Fe2GaGeRh4 (P4/mmm) by ML-DFT (r2SCAN) -> formation energy -0.45 eV/atom
CsMgZr12N15 (Amm2) by ML-DFT (r2SCAN) -> bulk modulus B_0 127 GPa
Tb8Si7O25(SO3) (Cm) by ML-r²SCAN0 (remark: 4f levels left out) -> predicted electronic band gap 6.74 eV
hexagonal Nb3S4 (10-10) deposited on tetragonal Pt3Ge (101) by ML-r²SCAN+rVV10 (remark: this method failed a lab check) -> separation work 2.07 J/m^2
TiSi2 (010) (Cmcm) deposited on cubic HoTe (100) by ML-r²SCAN+rVV10 (remark: this method failed a lab check) -> separation work 1.87 J/m^2
P2H5C3O3 (C2/c) by ML-DFT (r2SCAN) -> electronic contribution to the dielectric constant 2.65
amorphous Ga61Zr23B16 oxynitride with 24% N by ML-r²SCAN+rVV10 (remark: a learned potential made the glass) -> Young's modulus E 115 GPa
W (tungsten), single copper impurity atom by ML-DFT (r2SCAN) -> heat of solution ΔH_sol from the pure element 1.63 eV
Ga0.875In0.125As/Al0.9375Ga0.0625As0.6875P0.3125 heterostructure (substrate: GaAs(001)) by ML-HSE06 + SOC (remark: this method failed a lab check) -> hole barrier from In0.125Ga0.875As into Al0.9375Ga0.0625As0.6875P0.3125 0.70 eV
Eu2F22Nb3P (P4/nmm) by ML-hybrid DFT (HSE06) -> predicted electronic band gap 1.35 eV
Fe2GeMnO6 (R3) by ML-r²SCAN+U -> formation energy -1.83 eV/atom
Al3CuSb2Te2 (001) surface (P-4m2) by ML-DFT (r2SCAN) -> ionization energy 5.36 eV
Sr2TiRuO5 (P-3m1) by ML-hybrid DFT (HSE06) -> predicted electronic band gap 1.48 eV
La23Si13As16Te6S42 glass (at.%) by an ML model of a learned potential -> volumetric mass density 4.45 g/cm³
Y2O3 (yttria) (C2/m), N(O) defect, in the growth environment that most promotes this defect by ML-r²SCAN with HSE06 band edges (remark: further charges may be stable) -> formation energy for E_F in the middle of the band gap 1.10 eV
GaIn2Rb9S9 (P21) by ML-r²SCAN+rVV10 -> bulk modulus B_0 20.8 GPa
YB2/In2AsP (110) metal-semiconductor junction by ML-r²SCAN with HSE06 band edges (remark: this method failed a lab check) -> Schottky barrier Φ_n -0.11 eV
Lu3Ir4Si13 (Fmm2) by ML-DFT (r2SCAN) -> formation energy -0.61 eV/atom
CaLaRh4 (F-43m) by ML-DFT (r2SCAN) -> bulk modulus B_0 140 GPa
TaS2 on ZnO(10-10) by ML-r²SCAN with HSE06 band edges (remark: this method failed a lab check) -> Schottky barrier Φ_n 0.33 eV
CaN2Sn (R-3), temperature: 300 by ML-DFT (r2SCAN) -> lattice contribution to the thermal conductivity at room temperature (directional average, single isotope per element, r2SCAN + BTE) 12.2 W/mK
CaCd7O8 (P3m1), 300 K by ML-DFT (r2SCAN) -> isotopically pure κ_ph 7.4 W/mK
Ti5Sn4 (P63/mcm), (11-20) surface by ML-DFT (r2SCAN) -> work function 4.31 eV
Ga12Mn3Ru9Sr16 (P63mc) by ML-DFT-PBEsol -> bulk modulus B_0 49.0 GPa